1. W(110) on corundum-type Ga2O3(01−12): ML-r2SCAN+rVV10 (remark: this method failed a lab check) work of separation 2.49 J/m²
2. Cd(0001) on TiC(001): ML-r2SCAN+rVV10 (remark: this method failed a lab check) work of separation 1.22 J/m²
3. TiAl(101) on W2C(101): ML-r2SCAN+rVV10 (remark: this method failed a lab check) work of separation 4.25 J/m²
4. Pt(001) on Mo5Si3(101) (W5Si3 structure): ML-r2SCAN+rVV10 (remark: this method failed a lab check) work of separation 4.96 J/m²
5. Al(001) on SnO2(100): ML-r2SCAN+rVV10 (remark: this method failed a lab check) work of separation 2.87 J/m²
6. RuAl(110) on Al-terminated Ti3AlC2(0001): ML-r2SCAN+rVV10 (remark: this method failed a lab check) work of separation 3.97 J/m²
7. Pd(001) on B-ended AlB2(10−14) (aluminium diboride structure): ML-r2SCAN+rVV10 (remark: this method failed a lab check) work of separation 4.08 J/m²
8. Pt3Sn(111) on Sc2O3(110) (bixbyite structure): ML-r2SCAN+rVV10 (remark: this method failed a lab check) work of separation 1.19 J/m²
9. Hf(0001) on GeO2(100) (rutile structure): ML-r2SCAN+rVV10 (remark: this method failed a lab check) work of separation 4.66 J/m²
10. Pb(111) on WSi-terminated W5Si3(110): ML-r2SCAN+rVV10 (remark: this method failed a lab check) work of separation 2.07 J/m²
11. Hf(0001) on Al-terminated Ta2AlC(0001): ML-r2SCAN+rVV10 (remark: this method failed a lab check) work of separation 3.88 J/m²
12. Co(0001) on CaMoO4(112): ML-r2SCAN+rVV10 (remark: this method failed a lab check) work of separation 0.91 J/m²
13. Pb(001) on BaO-terminated BaSnO3(001): ML-r2SCAN+rVV10 (remark: this method failed a lab check) work of separation 0.45 J/m²
14. Ti(0001) on HfC(110): ML-r2SCAN+rVV10 (remark: this method failed a lab check) work of separation 5.57 J/m²
15. La(111) on anatase-type TiO2(101): ML-r2SCAN+rVV10 (remark: this method failed a lab check) work of separation 2.12 J/m²
16. Ti(0001) on Ni2Si(100): ML-r2SCAN+rVV10 (remark: this method failed a lab check) work of separation 4.74 J/m²
17. CuPd(110) on YAlO3(001): ML-r2SCAN+rVV10 (remark: this method failed a lab check) work of separation 1.46 J/m²
18. Au(001) on LaPO4(001): ML-r2SCAN+rVV10 (remark: this method failed a lab check) work of separation 0.61 J/m²
19. CuZn(110) on NaF(110) (rock salt structure): ML-r2SCAN+rVV10 (remark: this method failed a lab check) work of separation 0.55 J/m²
20. CoAl(110) on graphite-type C(0001): ML-r2SCAN+rVV10 (remark: this method failed a lab check) work of separation 0.39 J/m²
21. Sr(111) on LiF(001): ML-r2SCAN+rVV10 (remark: this method failed a lab check) work of separation 0.19 J/m²
22. Co(0001) on Ru-terminated RuSi(111): ML-r2SCAN+rVV10 (remark: this method failed a lab check) work of separation 3.71 J/m²
23. Ag(001) on PtSi(011): ML-r2SCAN+rVV10 (remark: this method failed a lab check) work of separation 2.11 J/m²
24. Ni(001) on Li2CO3(001): ML-r2SCAN+rVV10 (remark: this method failed a lab check) work of separation 0.54 J/m²